Machine-learning estimates, not calculations

- tetragonal Nb3Si2(100)/SiO2(001) (P4_12_12): surrogate r²SCAN+rVV10 (remark: this method failed a lab check: work of separation) work of separation (WoS) 2.75 J m-2
- F-43m CdSe(100) on I4/mcm KN3(001): surrogate r²SCAN+rVV10 work of separation (WoS) 0.43 J m-2
- C2/m TaSb2(20-1) on Fm-3m Mg2Ge(110): surrogate r²SCAN+rVV10 (remark: this method failed a lab check: work of separation) work of separation (WoS) 1.19 J m-2
- hexagonal NbB2(10-11)/trigonal SnS2(0001): surrogate r²SCAN+rVV10 (remark: this method failed a lab check: work of separation) work of separation (WoS) 0.92 J m-2